Output of a DFT surrogate for real and hypothetical materials

MgS0.875Se0.125/Hg0.25Zn0.5Cd0.25S on Si0.375Ge0.625(001) was studied in ML-HSE06+SOC (remark: this method failed a lab check), where its electron barrier from MgS0.875Se0.125 into Hg0.25Zn0.5Cd0.25S equals -1.28 eV.
the Ta0.9La0.1O2.4/GaN heterojunction was studied in ML-r²SCAN with hybrid band edges (remark: a learned potential made the glass; this method failed a lab check), where its electron barrier height equals 1.35 eV.
A dilute Cu solute in bcc Cr was studied in ML-DFT-r2SCAN, where its impurity solution energy relative to its pure element equals 0.90 eV.
Within ML-r²SCAN with HSE06 band edges, the WRh3–InAlP2(110) interface (remark: this method failed a lab check) is found to have an n-type SBH of 1.10 eV.